Output of a DFT surrogate for possibly hypothetical materials.

With ML-r²SCAN, we obtain for crystalline MoN on amorphous HfSiO4 (remark: a learned potential made the glass) a W_sep (unrelaxed) of 1.39 J m⁻².

With ML-r²SCAN+rVV10, without spin-orbit coupling, over all directions, we obtain for Li2CdGeO4 in Pmn21 an effective mass of electrons of 0.39 mₑ.